At the ML-DFT-r2SCAN level, O3Sb (Pm-3n) shows a bulk resistivity at room temperature of 38.8 μΩ·cm.
According to ML-r2SCAN+U, Sr2AlMoO6 (I4/mmm) has a bulk modulus K of 181 GPa.
At the ML-DFT-r2SCAN level, a (102) slab of silicon ditelluride (I-42d) shows an E_vac − E_VBM of 5.46 eV.
According to ML-r2SCAN+rVV10, 1L SnS2 contacted by HfTe2 has a Wad (unrelaxed) of 0.21 J/m2.
According to ML-DFT-r2SCAN, largely disordered Tl3Zr on an amorphous Al2O3 substrate (remark: a learned potential made the glass; this method failed a lab check) has a WF_eff of 3.72 eV.
According to ML-DFT-r2SCAN, Li2MgCaP2 (I-42d) (temperature: 300) has a lattice contribution to the thermal conductivity at 300 K (directional average, single isotope per element, r2SCAN + BTE) of 4.2 W m⁻¹ K⁻¹.
At the ML-DFT-HSE06 level, lanthanum disulfide (P2_1/c) shows an estimated band-gap energy of 1.28 eV.
According to ML-DFT-r2SCAN, the (100) surface of Lu4Ge2Pd3Pt3 (Pm) has a workfunction of 3.47 eV.